1. Zr9SnO20 in C2/m, Zr on O's site: ML-r2SCAN with HSE06 band edges (remark: further charges may be stable) transition level above valence band (+1/0) 3.8 eV